Machine-learning estimates, not calculations

{"compound": "Au(111) on a MgTe(11-20) substrate", "method": "ML-estimated r2SCAN+rVV10", "remark": "this method failed a lab check: work of separation", "work per unit area to separate the interface into two free surfaces [J m⁻²]": 0.99}
{"compound": "LiPb(10-11) on a CdAs2O6(10-10) substrate", "method": "ML-estimated r2SCAN+rVV10", "remark": "this method failed a lab check: work of separation", "work per unit area to separate the interface into two free surfaces [J m⁻²]": 2.24}
{"compound": "Os(0001) in contact with corundum-structured Al2O3(01−12)", "method": "ML-estimated r2SCAN+rVV10", "remark": "this method failed a lab check: a work of adhesion's change between two substrates", "reversible work per unit area to separate the interface into two free surfaces [J m⁻²]": 1.5}
{"compound": "Ni3S2(21-31) on an YRh2(111) substrate", "method": "ML-estimated r2SCAN+rVV10", "work per unit area to separate the interface into two free surfaces [J m⁻²]": 2.86}
{"compound": "CrO2(110) on a bcc W(110) substrate", "method": "ML-estimated r2SCAN+rVV10", "work per unit area to separate the interface into two free surfaces [J m⁻²]": 2.98}
{"compound": "LiPd(0001) on an Au(110) substrate", "method": "ML-estimated r2SCAN+rVV10", "work per unit area to separate the interface into two free surfaces [J m⁻²]": 2.95}
{"compound": "MoP(10-10) on a Pb3O4(110) substrate", "method": "ML-estimated r2SCAN+rVV10", "remark": "this method failed a lab check: work of separation", "work per unit area to separate the interface into two free surfaces [J m⁻²]": 0.63}
{"compound": "TaN(11-20) [P-6m2] on a Pb(100) substrate", "method": "ML-estimated r2SCAN+rVV10", "work per unit area to separate the interface into two free surfaces [J m⁻²]": 2.01}
{"compound": "Pd2Si(11-21) on a CdSnAs2(110) substrate", "method": "ML-estimated r2SCAN+rVV10", "remark": "this method failed a lab check: work of separation", "work per unit area to separate the interface into two free surfaces [J m⁻²]": 1.41}
{"compound": "Ce(001) in contact with Mo2C(101)", "method": "ML-estimated r2SCAN+rVV10", "remark": "this method has passed no lab check, and failed one on pairs that react", "reversible work per unit area to separate the interface into two free surfaces [J m⁻²]": 3.97}
{"compound": "CaTi2O4(001) on a Na(100) substrate", "method": "ML-estimated r2SCAN+rVV10", "work per unit area to separate the interface into two free surfaces [J m⁻²]": 0.58}
{"compound": "NbSi2(0001) on a ScPd3(111) substrate", "method": "ML-estimated r2SCAN+rVV10", "work per unit area to separate the interface into two free surfaces [J m⁻²]": 3.81}